Estimates, from a fitted model

For each compound: ML-estimated formation enthalpy [eV/atom]; ML-estimated coefficient of thermal conductivity [W/(m K)]
BaMgH4 | -0.48 3.5
Eu3Pd4 | -0.79 8
Ti0.86Fe0.14O2 | -3.06 3.6
Mg(PO3)2 | -2.73 5.5
Cs6CrN3 | -0.28 0.9
Si2Au | -0.03 16
Li2S2 | -1.14 2.5
Eu13Ce2 | -0.07 1.2
Ho5Os2O12 | -3.01 2.9
RhPb4 | -0.10 13
BaTbLiF6 | -4.07 2.1
SrTi2Ag16S13 | -0.48 0.29
GeO | -1.41 6.4
Sm3ClO8 | -2.64 1.9
YbNiPb | -0.45 14
YSi0.95H0.95 | -0.74 7.8
CrO | -1.94 15
Na2PdF6 | -2.23 2.1
NbPd4 | -0.32 32
Ca2CoBr2Cl4 | -2.05 1.4
AgSe3 | -0.01 0.49
AuRu | 0.27 44
TbOF | -4.21 5.0
MnGa6 | -0.10 14